ML-DFT (r2SCAN) gives a (101̄0) slab of magnesium niobium nitride MgNb₂N₃ (P6₃/mcm, No. 193) an electron work function of 3.36 eV.